Learned estimates of DFT results for real and hypothetical materials.

We ran ML-hybrid DFT (HSE06) on In2 Mo3 S6 (P6₃/mmc, hexagonal) and found that its predicted bandgap is 0.37 eV.

We ran ML-r²SCAN+U on Cu2 O8 Ta2 Zn1 (P2₁/c, monoclinic) and found that its heat of formation is -2.21 eV/atom.